We used a machine-learned model to estimate what the named method would give for every value below; these are not calculations or measurements. Some random noise has been added.

For the Mn interstitial at an interface site in the Sc/Ge(111) stack (remark: an idealized interface), estimated r2SCAN gives the segregation energy (negative when the best interface site is more stable than a site inside the semiconductor) as about -2.8 eV.
Turning to Pd on Sn's site next to Sb on O's site in rutile SnO2 (P42/mnm), the estimated HSE06 binding energy of the complex (neutral defects, positive = bound) amounts to about 2.9 eV.
With estimated r2SCAN+rVV10, the relaxed work of separation (cost per unit area of detaching the film, with the impurity on the more favourable face) for Al<sub>3</sub>Sc(111) deposited over 3.5 atoms of Ti per square nanometre on rhombohedral oxyfluoride-structured YOF(0001) (remark: this method failed a lab check: a work of adhesion's change between two substrates) is 1.1 J m⁻².
Applied to ZrO2-ended cubic perovskite-structured BaZrO<sub>3</sub>(001) covered first with a sheet density of 1.1e15 Al atoms per cm² and then with Cu(111) (remark: not checked against measurements), estimated r2SCAN gives the interfacial work of separation as about 1.08 J m⁻².
Estimated r2SCAN separation energy per unit area (after relaxation, impurity kept on the side that minimizes the energy) for the Mo(110)-on-ZrO<sub>2</sub>(001) (tetragonal zirconia type) interface carrying Mg at 3/4 monolayer coverage (remark: not checked against measurements): 1.4 J m⁻².
The E_bind (energy released on pairing) for neutral defects for Cl on O's site next to interstitial Pd in Si2N2O (Cmc21), according to estimated HSE06, is about 0.6 eV.
For Ru(0001) bonded to rock salt-structured SrO(001) with a sheet density of 1.2e15 N atoms per cm² in between (remark: this method failed a lab check: a work of adhesion's change between two substrates), the interfacial work of separation (both surfaces relaxed, impurity retained by the one that binds it more strongly) expected from estimated r2SCAN+rVV10 is about 0.9 J m⁻².
With estimated HSE06, the complex binding energy (isolated defects minus complex) for neutral pair from neutral constituents for Cr on La's site next to interstitial Au in rhombohedral LaAlO3 (R-3c) is 4.3 eV.
Result for a C atom occupying a Be lattice site complexed with a Mo atom occupying a Be lattice site in bromellite (beryllia), estimated HSE06 level, pairing energy (neutral defects, positive = bound): 0.5 eV.
For the Pt(001)/wurtzite-structured ZnO(10-10) stack with S at 7.2 atoms per nm² between the layers (remark: not checked against measurements), the interfacial work of separation (both surfaces relaxed, impurity retained by the one that binds it more strongly) at the estimated r2SCAN level of theory is 0.2 J m⁻².
For an interstitial Mn atom in the interfacial region of NbB/Si(111) (remark: an idealized interface), the estimated r2SCAN interfacial dopant segregation energy is -2.3 eV.
